Machine-learning estimates, not calculations

ML-predicted r2SCAN+rVV10 gives cubic TiIr3(100)/α-MoGe2(101) a work per unit area to separate the interface into two free surfaces of 4.2 J m-2. ML-predicted r2SCAN+rVV10 predicts that Fm-3m Pt(100) on I4/mcm Mo5Ge3(100) has a work per unit area to separate the interface into two free surfaces of 3.78 J m-2.